Estimated by a model fitted to DFT

germanium, Zn–vacancy pair (V_Ge–Zn_Ge) | surrogate HSE06 (remark: shallow levels aren't counted) | charge-state transition level (2-/3-) under the CBM 0.11 eV
β-Si3N4 (P63/m), P on Si's site next to Zr on Si's site | ML-estimated HSE06 (remark: shallow levels aren't counted) | charge-state transition level (2-/3-) under the CBM 0.78 eV